- Li$_3$Ga$_3$As$_4$ (11-20) (space group R3m): ML-DFT (r2SCAN) IP 4.40 eV
- CaAl$_2$SnN$_4$ (110) (space group I-42m): ML-DFT (r2SCAN) IP 4.57 eV
- Sr$_2$CdGe$_6$B$_6$O$_{24}$ (101) (space group P-1): ML-r²SCAN+rVV10 IP 6.84 eV
- Be$_2$CuUO$_6$ (112) (space group I4/m): ML-DFT (r2SCAN) IP 6.57 eV
- strontium arsenide (01-12) (space group R-3c): ML-DFT (r2SCAN) IP 3.49 eV
- BaSnN$_2$ (112) (space group P-4m2): ML-r²SCAN+rVV10 IP 3.55 eV
- lithium orthotantalate (110) (space group I-43m): ML-DFT (r2SCAN) IP 6.30 eV
- CoGeTe (110) (space group Pc): ML-r²SCAN+rVV10 IP 4.99 eV
- MgZn3S4 (space group Pm), (110) surface: ML-r²SCAN+rVV10 IP 6.52 eV
- La$_9$Sc$_6$I$_5$O$_{30}$ (001) (space group Pmmm): ML-r²SCAN+rVV10 IP 4.82 eV
- melilite-type Ho$_2$Be$_2$GeO$_7$ (111): ML-r²SCAN+rVV10 (remark: 4f levels left out) IP 6.37 eV
- Ba$_3$Si$_5$B$_{11}$P$_7$ (010) (space group C2/c): ML-DFT (r2SCAN) IP 3.95 eV
- La$_6$Sn$_2$GeTe$_{12}$ (11-20) (space group P3m1): ML-r²SCAN+rVV10 IP 4.56 eV
- InGe$_8$P (11-20) (space group R3m): ML-DFT (r2SCAN) IP 4.84 eV
- NaBiO$_2$ (10-17) (space group R-3m): ML-r²SCAN+rVV10 IP 4.05 eV
- MnTi$_2$O$_6$ (03-32) (space group P321): ML-r²SCAN+U IP 7.31 eV
- Ba$_2$Mg(OH)$_6$ (102) (space group P2$_1$/c): ML-DFT (r2SCAN) IP 4.76 eV
- NaZn(SO$_4$)F (11-1) (space group C2/c): ML-DFT (r2SCAN) IP 7.17 eV
- Zn$_2$AuSbO$_6$ (110) (space group P-1): ML-r²SCAN+rVV10 IP 7.05 eV
- Ca2SiO4 (space group Pbca), (010) surface: ML-DFT (r2SCAN) IP 5.46 eV
- Cu4O4Nb (space group P-1), (001) surface: ML-r²SCAN+U+rVV10 IP 5.38 eV
- ZnSnP$_4$O$_{12}$ (001) (space group C2/c): ML-DFT (r2SCAN) IP 7.12 eV
- SrScCuTe$_3$ (130) (space group Cmcm): ML-r²SCAN+rVV10 IP 4.31 eV
- BeAl2SiN4 (space group Pc), (010) surface: ML-DFT (r2SCAN) IP 5.68 eV
- MnIrGe$_2$O$_6$ (110) (space group C2/c): ML-DFT (r2SCAN) IP 5.58 eV
- CaV2O6 (space group I4/mmm), (103) surface: ML-DFT (r2SCAN) IP 7.36 eV
- cupric oxide (101) (space group I4/mmm): ML-DFT (r2SCAN) IP 5.45 eV
- RbPbPO$_4$ (001) (space group P2$_1$/m): ML-DFT (r2SCAN) IP 5.01 eV
- RbBiF6 (space group R-3), (11-20) surface: ML-DFT (r2SCAN) IP 10.21 eV
- SnO(WO$_4$) (space group P-1), (101) surface: ML-DFT (r2SCAN) IP 8.17 eV
- KAgSe$_2$ (100) (space group P4/mbm): ML-r²SCAN+rVV10 IP 5.53 eV
- GaVO4 (space group P3121), (01-12) surface: ML-DFT (r2SCAN) IP 8.27 eV